Calculated results with some random noise added

diamond cubic Si, defect pair of substitutional Pt and substitutional C by approximate HSE06 hybrid DFT -> E_bind for (C_Si–Pt_Si) (q = -1) formed from C_Si (q = 0) + Pt_Si (q = -1) (positive if bound) 0.7 eV
ordered ferroelectric Hf0.5Zr0.5O2 (Pc, No. 7), Ag_i diffusion, +1 charge state by approximate r2SCAN meta-GGA -> migration barrier height along [1 0 0] 1.61 eV
α-quartz SiO2, defect pair of Ga on the Si site and C on the O site by approximate HSE06 hybrid DFT (remark: C_O–Ga_Si can rearrange into a lower defect) -> E_bind for (C_O–Ga_Si) (q = -2) formed from C_O (q = -1) + Ga_Si (q = -1) (positive if bound) -0.27 eV
tetragonal SrTiO3 (I4/mcm, No. 140), In_i diffusion, +3 charge state by approximate HSE06 hybrid DFT -> ΔEm for 3D migration 0.93 eV
hexagonal La2O3, defect pair of an O monovacancy and F on the O site by approximate HSE06 hybrid DFT (remark: a level of F_O(0) may be missing) -> E_bind for neutral pair from neutral constituents (positive if bound) -0.6 eV
zinc-blende ZnSe (F-43m, No. 216), Cl_i diffusion, -1 charge state by approximate HSE06 hybrid DFT -> ΔEm for 3D migration 1.11 eV
zinc-blende ZnTe (F-43m, No. 216), migration of the Cd_Zn–V_Zn pair, -2 charge state by approximate r2SCAN meta-GGA -> ΔEm for 3D migration 0.75 eV
bixbyite Sc2O3 (Ia-3, No. 206), migration of the Mg_Sc–V_Sc pair, -4 charge state by approximate r2SCAN meta-GGA (remark: The guest and the vacancy have formal charges of one sign, so they may repel, and be kept together only by the definition) -> ΔEm for 3D migration 2.73 eV
zinc-blende InP (F-43m), O on P's site next to Se on P's site by approximate HSE06 hybrid DFT (remark: the host may rearrange around O_P–Se_P(0)) -> E_bind for (O_P–Se_P) (q = 0) formed from O_P (q = 0) + Se_P (q = +1) + e⁻ (positive if bound) 0.42 eV
zinc-blende GaAs (F-43m), Cu on Ga's site next to S on As's site by approximate HSE06 hybrid DFT -> E_bind for (Cu_Ga–S_As) (q = 0) formed from Cu_Ga (q = -1) + S_As (q = +1) (positive if bound) 0.49 eV
bixbyite In2O3 (Ia-3, No. 206), Cl_i diffusion, -1 charge state by approximate r2SCAN meta-GGA -> ΔEm for 3D migration 1.63 eV
baddeleyite-type HfO2, defect pair of a native O interstitial and Nb on the Hf site by approximate HSE06 hybrid DFT (remark: Nb_Hf–O_i(+1) is lower with its parts further apart) -> transition level ε(2+/1+) measured from the VBM -0.08 eV
orthorhombic Si2N2O (Cmc21, No. 36), Zr_i diffusion, +2 charge state, unpaired electrons: 2 by approximate r2SCAN meta-GGA -> migration barrier height along [0 0 1] 1.44 eV
diamond-cubic Ge, N–vacancy pair by approximate HSE06 hybrid DFT -> transition level ε(0/1-) measured down from the CBM 0.75 eV
tetragonal GeO2, defect pair of Si on the Ge site and Sb on the Ge site by approximate HSE06 hybrid DFT -> E_bind for (Sb_Ge–Si_Ge) (q = +1) formed from Sb_Ge (q = +1) + Si_Ge (q = 0) (positive if bound) -0.28 eV
zinc-blende ZnS (F-43m, No. 216), defect pair of a S monovacancy and Ag on the Zn site by approximate HSE06 hybrid DFT -> E_bind for (Ag_Zn–V_S) (q = -1) formed from Ag_Zn (q = -1) + V_S (q = 0) (positive if bound) 1.41 eV
4H-SiC, defect pair of O at an interstitial site and P on the C site by approximate HSE06 hybrid DFT (remark: P_C–O_i(+1) is lower with its parts further apart) -> E_bind for (P_C–O_i) (q = +1) formed from P_C (q = +1) + O_i (q = 0) (positive if bound) -0.22 eV
wurtzite BeO, oxygen–beryllium divacancy by approximate HSE06 hybrid DFT -> E_bind for (V_Be–V_O) (q = -2) formed from V_Be (q = -2) + V_O (q = 0) (positive if bound) 0.4 eV
ZrSiO4 (I41/amd), Al on Si's site next to interstitial H by approximate HSE06 hybrid DFT -> E_bind for (Al_Si–H_i) (q = -2) formed from Al_Si (q = -1) + H_i (q = -1) (positive if bound) -0.03 eV
B1 MgO, defect pair of N on the O site and N on the O site by approximate HSE06 hybrid DFT -> transition level ε(2+/1-) measured from the VBM 2.65 eV
wurtzite GaN (P63mc), Cd on Ga's site next to In on Ga's site by approximate HSE06 hybrid DFT -> E_bind for (Cd_Ga–In_Ga) (q = -1) formed from Cd_Ga (q = -1) + In_Ga (q = 0) (positive if bound) -0.24 eV
CaF2 (Fm-3m), La on Ca's site next to a vacancy of F by approximate HSE06 hybrid DFT -> transition level ε(1+/0) measured from the VBM 7.72 eV
AlAs (F-43m), Sn migration by the interstitial mechanism, zinc-blende, charge 0 by approximate HSE06 hybrid DFT -> ΔEm for 3D migration 0.46 eV
alpha-Al2O3 (R-3c, No. 167), defect pair of an Al monovacancy and Hf on the Al site by approximate HSE06 hybrid DFT (remark: v_Al can rearrange into a lower defect) -> E_bind for (Hf_Al–V_Al) (q = -1) formed from Hf_Al (q = +1) + V_Al (q = -2) (positive if bound) 1.51 eV
anatase TiO2 (I41/amd, No. 141), N on the O site by approximate HSE06 hybrid DFT (remark: the host may rearrange around N_O(+7); N_O(+7) may not be converged) -> transition level ε(7+/5+) measured from the VBM 1.21 eV
monoclinic ZrO2, defect pair of an O monovacancy and Sr on the Zr site by approximate HSE06 hybrid DFT -> transition level ε(0/1-) measured from the VBM 4.15 eV
2H-WSe2 (P63/mmc), N on Se's site next to a vacancy of W by approximate HSE06 hybrid DFT -> transition level ε(1-/2-) measured from the VBM 1.13 eV
zircon-type HfSiO4, defect pair of a Si monovacancy and F on the O site by approximate HSE06 hybrid DFT (remark: the host may rearrange around F_O–v_Si(0); F_O–v_Si can rearrange into a lower defect; v_Si can rearrange into a lower defect) -> E_bind for (F_O–V_Si) (q = 0) formed from F_O (q = +1) + V_Si (q = -1) (positive if bound) 2.51 eV
cubic GaP, defect pair of a Ga monovacancy and Si on the Ga site by approximate HSE06 hybrid DFT (remark: Si_Ga–v_Ga can rearrange into a lower defect) -> transition level ε(1+/0) measured from the VBM -0.26 eV
rhombohedral perovskite LaAlO3, defect pair of H at an interstitial site and Sr on the La site by approximate HSE06 hybrid DFT -> E_bind for EF at the CBM (positive if bound) 0.11 eV
h-BN, defect pair of O on the N site and Be on the B site by approximate HSE06 hybrid DFT -> E_bind for neutral pair from neutral constituents (positive if bound) 6.8 eV
zinc-blende Si0.5Ge0.5, defect pair of O at an interstitial site and a Si monovacancy, long-range-ordered alloy by approximate HSE06 hybrid DFT (remark: v_Si–O_i(-1) can rearrange into a lower defect) -> E_bind for EF at midgap (positive if bound) 1.13 eV